Estimates, from a fitted model

For each compound: ML-estimated shear modulus [GPa]; ML-estimated fusion temperature [K]; ML-estimated bulk modulus B [GPa]
In2Fe3Ge3O12 63, 1700, 160
Ga2Fe2MoO7 61, 1600, 157
K3MnNi4F15 28.3, 1100, 57
Ba2Nd2Mo3O12 48.4, 1700, 95
Os2Si2Sm 86, 2500, 164
Sc2.95Y0.03O4 91, 2600, 188
Tb0.75Ho0.25 22.9, 1500, 39.1
Gd2SrBi2S7 30.3, 1400, 57